Estimates, from a fitted model

# ML-estimated refractive index n; ML-estimated thermal conductivity [W/(cm K)]; ML-estimated highest Γ-point phonon frequency [cm⁻¹]; ML-estimated band gap [eV]; ML-estimated formation enthalpy [eV/atom]
C12H4Br2Cl2O2S4 | 2.0 0.0198 3248 2.07 0.02
La2Zr1.5Ce0.5O7 | 2.1 0.0252 713 3.67 -3.8
Li3Al2Ag3Cl12 | 1.7 0.00425 453 4.52 -1.6
AlCu2P2Se3 | 3.1 0.0253 453 1.95 -0.45
Li2TiCoP3O12 | 1.8 0.0244 1194 2.38 -2.6
V4Ag2H6S2O7F6 | 2.0 0.0125 2209 2.34 -1.7
Sr6Si2NF | 3.3 0.0091 401 0.74 -1.1
Sr2TiSnO6 | 2.1 0.0441 788 3.31 -3.0
CaMn(PO4)2 | 1.9 0.0356 1160 2.10 -2.6
BaFe(SiO3)2 | 1.7 0.0218 1078 3.13 -2.9
Na2KYF6 (P21/c, #14) | 1.4 0.0171 515 9.78 -3.6
N2H12CuCl4S2 (P42/mnm, #136) | 1.7 0.0119 2850 2.84 -0.55
Zr0.8Y0.2O1.893 | 2.1 0.0205 773 5.06 -3.8
Na2Ca2S3O12 | 1.5 0.0184 1220 7.48 -2.3
Mg2BeSb2 | 3.8 0.0339 388 0.66 -0.31
Er2H6Se3O12 | 1.8 0.0144 2099 5.03 -1.7
SeVBr3F6 | 1.9 0.0086 730 2.17 -1.7
RbAl(SO4)2 | 1.5 0.0257 1256 8.00 -2.2
Rb3ZnBr5 | 1.6 0.0065 193 5.42 -1.8
TbInSe3 | 2.9 0.0090 220 1.45 -1.4
C0.8B0.2N | 1.8 0.280 2209 5.08 0.23
Mn2H8S3Br2O12 | 1.6 0.0139 2705 5.22 -1.3
LaNaV2GeH4O7 | 2.0 0.0182 1964 1.87 -2.0
SrH2CBrO3 | 1.7 0.0135 3238 4.46 -1.7
Pb2RuO4 | 2.8 0.0171 656 0.92 -1.2
NiBa(GeO3)2 | 1.8 0.0245 897 3.60 -2.2
Mg3Sr2Ta4O15 (P-3m1, #164) | 2.0 0.0177 913 4.43 -3.2
CoCl1.88I0.12 | 1.9 0.0211 341 3.81 -1.0
Be2RePb2S3Cl6 | 2.2 0.0074 767 1.73 -1.1